Calculated results with some random noise added

4H-SiC, first-neighbour pair formed by Al on the Si sublattice and F on the C sublattice; approximate HSE06; binding energy at E_F = mid-gap: 1.08 eV
β-Ga2O3, Fe on Ga's site next to S on O's site; approximate HSE06 (remark: Fe_Ga–S_O(+4) may not be converged); +4/+2 level, VBM-referenced: 1.11 eV
Al2O3, Cl on interstitial sites [-1], θ-phase; approximate r2SCAN; migration energy (along [0 1 0]): 0.77 eV
polar orthorhombic hafnium(IV) oxide in Pca2₁, vanadium diffusing interstitially, +5 charge state; approximate HSE; E_mig along [0 0 1]: 2.46 eV